{"formula": "amorphous Zn32As11S57", "xc": "ML-r2SCAN+rVV10", "remark": "a learned potential made the glass", "mass per unit volume [g/cm3]": 3.42}
{"formula": "glassy SiZrON (37.4 at.% Si, 4.2 at.% Zr, 8.8 at.% O and 49.6 at.% N)", "xc": "ML-r2SCAN+rVV10", "remark": "a learned potential made the glass", "mass per unit volume [g/cm3]": 3.28}
{"formula": "amorphous Fe66Si16Zr18", "xc": "ML-r²SCAN", "remark": "a learned potential made the glass", "mass per unit volume [g/cm3]": 6.93}
{"formula": "amorphous Ag69Te31", "xc": "ML-r2SCAN+rVV10", "remark": "a learned potential made the glass", "mass per unit volume [g/cm3]": 8.04}
{"formula": "melt-quenched amorphous Ni–Ta–P (57 at.% Ni, 28 at.% Ta and 15 at.% P)", "xc": "ML-r²SCAN", "remark": "a learned potential made the glass", "mass per unit volume [g/cm3]": 11.59}
{"formula": "amorphous S52Ge33Bi15 oxide", "xc": "ML-r2SCAN+rVV10", "remark": "a learned potential made the glass", "mass per unit volume [g/cm3]": 4.03}
{"formula": "glassy phosphorus indium oxide (In/(P+In) = 0.36)", "xc": "ML-r2SCAN+rVV10", "remark": "a learned potential made the glass", "mass per unit volume [g/cm3]": 3.83}
{"formula": "glassy Ge–Si–Se (50 at.% Ge, 21 at.% Si and 29 at.% Se)", "xc": "ML-r2SCAN+rVV10", "remark": "a learned potential made the glass", "mass per unit volume [g/cm3]": 4.44}
{"formula": "glassy strontium tellurium oxide (Te/(Sr+Te) = 0.07)", "xc": "ML-r2SCAN+rVV10", "remark": "a learned potential made the glass", "mass per unit volume [g/cm3]": 4.57}
{"formula": "glassy SiTaON (28.9 at.% Si, 5.1 at.% Ta, 56.7 at.% O and 9.2 at.% N)", "xc": "ML-r2SCAN+rVV10", "remark": "a learned potential made the glass", "mass per unit volume [g/cm3]": 3.27}
{"formula": "glassy tantalum tungsten oxide (W/(Ta+W) = 0.08)", "xc": "ML-r2SCAN+rVV10", "remark": "a learned potential made the glass", "mass per unit volume [g/cm3]": 7.27}
{"formula": "glassy Al–As–Se (7 at.% Al, 24 at.% As and 69 at.% Se)", "xc": "ML-r2SCAN+rVV10", "remark": "a learned potential made the glass", "mass per unit volume [g/cm3]": 4.28}
{"formula": "glassy silicon germanium phosphorus oxide (Ge/(Si+Ge+P) = 0.38, P/(Si+Ge+P) = 0.18)", "xc": "ML-r2SCAN+rVV10", "remark": "a learned potential made the glass", "mass per unit volume [g/cm3]": 2.86}
{"formula": "amorphous Si38Mg35Al16Sb11 oxide", "xc": "ML-r2SCAN+rVV10", "remark": "a learned potential made the glass", "mass per unit volume [g/cm3]": 3.27}
{"formula": "melt-quenched amorphous Co–Y–B (49 at.% Co, 12 at.% Y and 39 at.% B)", "xc": "ML-r²SCAN", "remark": "a learned potential made the glass", "mass per unit volume [g/cm3]": 6.80}
{"formula": "amorphous Hf54Zn43Cu3 oxide", "xc": "ML-r2SCAN+rVV10", "remark": "a learned potential made the glass", "mass per unit volume [g/cm3]": 8.15}
{"formula": "glassy tantalum hafnium lanthanum niobium oxide (Hf/(Ta+Hf+La+Nb) = 0.24, La/(Ta+Hf+La+Nb) = 0.19, Nb/(Ta+Hf+La+Nb) = 0.14)", "xc": "ML-r2SCAN+rVV10", "remark": "a learned potential made the glass", "mass per unit volume [g/cm3]": 7.38}
{"formula": "glassy silicon bismuth oxide (Bi/(Si+Bi) = 0.25)", "xc": "ML-r2SCAN+rVV10", "remark": "a learned potential made the glass", "mass per unit volume [g/cm3]": 3.92}
{"formula": "glassy tellurium aluminum oxide (Al/(Te+Al) = 0.17)", "xc": "ML-r2SCAN+rVV10", "remark": "a learned potential made the glass", "mass per unit volume [g/cm3]": 5.23}
{"formula": "glassy tantalum zinc oxide (Zn/(Ta+Zn) = 0.12)", "xc": "ML-r2SCAN+rVV10", "remark": "a learned potential made the glass", "mass per unit volume [g/cm3]": 7.47}
{"formula": "glassy indium lanthanum oxide (In0.71La0.29O1.5)", "xc": "ML-r2SCAN+rVV10", "remark": "a learned potential made the glass", "mass per unit volume [g/cm3]": 6.63}
{"formula": "glassy AlBaHfON (18.6 at.% Al, 18.6 at.% Ba, 10.5 at.% Hf, 22.5 at.% O and 29.9 at.% N)", "xc": "ML-r2SCAN+rVV10", "remark": "a learned potential made the glass", "mass per unit volume [g/cm3]": 5.58}
{"formula": "glassy silicon magnesium lanthanum oxide (Mg/(Si+Mg+La) = 0.15, La/(Si+Mg+La) = 0.07)", "xc": "ML-r2SCAN+rVV10", "remark": "a learned potential made the glass", "mass per unit volume [g/cm3]": 2.71}
{"formula": "melt-quenched amorphous Cu–Zr–B (90 at.% Cu, 5 at.% Zr and 5 at.% B)", "xc": "ML-r²SCAN", "remark": "a learned potential made the glass", "mass per unit volume [g/cm3]": 8.52}
{"formula": "glassy Hf-Si-O (cation ratio Hf:Si = 97:3)", "xc": "ML-r2SCAN+rVV10", "remark": "a learned potential made the glass", "mass per unit volume [g/cm3]": 9.33}
{"formula": "amorphous Si90Zr10 oxynitride with 38% N", "xc": "ML-r2SCAN+rVV10", "remark": "a learned potential made the glass", "mass per unit volume [g/cm3]": 2.91}
{"formula": "glassy tantalum silicon zirconium oxide (Si/(Ta+Si+Zr) = 0.26, Zr/(Ta+Si+Zr) = 0.07)", "xc": "ML-r2SCAN+rVV10", "remark": "a learned potential made the glass", "mass per unit volume [g/cm3]": 6.02}
{"formula": "glassy Ge–Sb–Se (35 at.% Ge, 29 at.% Sb and 36 at.% Se)", "xc": "ML-r2SCAN+rVV10", "remark": "a learned potential made the glass", "mass per unit volume [g/cm3]": 5.24}
{"formula": "glassy Ge–Sb–Te (35 at.% Ge, 29 at.% Sb and 36 at.% Te)", "xc": "ML-r2SCAN+rVV10", "remark": "a learned potential made the glass", "mass per unit volume [g/cm3]": 5.72}
{"formula": "glassy SiBYON (24.1 at.% Si, 9.8 at.% B, 3.8 at.% Y, 49.9 at.% O and 12.5 at.% N)", "xc": "ML-r2SCAN+rVV10", "remark": "a learned potential made the glass", "mass per unit volume [g/cm3]": 2.63}
{"formula": "melt-quenched amorphous Co–Mo–B (88 at.% Co, 2 at.% Mo and 10 at.% B)", "xc": "ML-r²SCAN", "remark": "a learned potential made the glass", "mass per unit volume [g/cm3]": 8.71}
{"formula": "glassy niobium gallium zinc oxide (Ga/(Nb+Ga+Zn) = 0.33, Zn/(Nb+Ga+Zn) = 0.04)", "xc": "ML-r2SCAN+rVV10", "remark": "a learned potential made the glass", "mass per unit volume [g/cm3]": 4.47}